ML-r2SCAN+rVV10 predicts that RbLiGa₂Br₈ (R3̄) has a m_e* of 0.46 mₑ. ML-r2SCAN predicts that the (102) facet of Ca₁₄Nb₆O₂₉ (P1) has a surface energy of 1.08 J/m². ML-r2SCAN+rVV10 predicts that MgSiTeO₅ (P2₁2₁2₁) has a K_0 of 62 GPa. ML-HSE06 with spin-orbit coupling where it matters, over all directions gives Ga₅CoSi₃Se₁₅ (P2₁/m) (carriers: electrons) a m_e* of 2.45 mₑ. ML-r2SCAN+rVV10 gives the TiAl(101)/Ta₂B(101) interface (remark: this method failed a lab check) a work of separation of 4.15 J/m². ML-r2SCAN gives Ba2ZnB6O12 (P-1) an estimated VBM–CBM gap of 5.19 eV. ML-r2SCAN with HSE06's shift gives Nb₂₁.₅Al₇.₄Sr₃.₂O₆₇.₉ glass (remark: a learned potential made the glass; this method failed a lab check) an estimated E_Tauc of 4.33 eV. ML-r2SCAN predicts that Si₂₃.₆Al₇.₈La₃.₉O₆₄.₇ glass (remark: a learned potential made the glass) has an estimated energy gap including band tails of 4.37 eV.